Approximate values: calculated results with some random noise added.

The approximate r2SCAN with HSE06 band edges prediction for the hole barrier height of Sc on ZnS(001) (remark: this method failed a lab check: a barrier's change between two contacts on one III–V crystal; this method failed a lab check: a barrier's change between two nitrides or other such compounds on Si or Ge) is 2.2 eV.
System: crystalline Mo3TaN4 on amorphous ZrO2 (remark: a learned potential made the glass; doubtful); functional: approximate r2SCAN with HSE06 band edges; hole barrier height: 3.4 eV.
The approximate r2SCAN meta-GGA Eb for (N(O)-Zr(Al))⁺ from N(O)⁰ + Zr(Al)⁺ (positive means attraction) for a defect pair of a nitrogen atom occupying an oxygen lattice site and a zirconium atom occupying an aluminum lattice site in corundum (Al₂O₃) is 0.43 eV.
With exchange and correlation described by approximate HSE06 hybrid DFT, the Em (3D) for Hᵢ diffusion in bixbyite Sc₂O₃ (No. 206, +1 charge state) is about 0.91 eV.
Note on a defect pair of a magnesium atom occupying a gallium lattice site and a zinc atom occupying a gallium lattice site in cubic GaP: Eb for neutral defects (positive means attraction) with approximate HSE06 hybrid DFT is about 0.47 eV.
Evaluating the (-/2-) CTL above the VBM for a defect pair of an oxygen atom occupying a fluorine lattice site and a calcium vacancy defect in fluorite CaF₂ (remark: the host may rearrange around O_F–v_Ca(-1); O_F–v_Ca can rearrange into a lower defect) with approximate PBE0 gives about 4.08 eV.
